Machine-learning estimates, not calculations

Calculations on InF3(10-14)/SiO2(100) [I-42d] with surrogate r2SCAN+rVV10 yield an ideal work of separation (W_sep) of 2.65 J m-2. With surrogate r2SCAN+rVV10, we obtain for PdCoO2(01-15)/Ca4P2O(001) (remark: this method failed a lab check: work of separation) an ideal work of separation (W_sep) of 2.25 J m-2. With surrogate r2SCAN+rVV10, we obtain for KNdS2(0001)/Li2CeN2(0001) an ideal work of separation (W_sep) of 0.37 J m-2. With surrogate r2SCAN+rVV10, we obtain for Pm-3m LiTl(111) on P63/mmc WS2(0001) (remark: this method failed a lab check: work of separation) an ideal work of separation (W_sep) of 0.68 J m-2.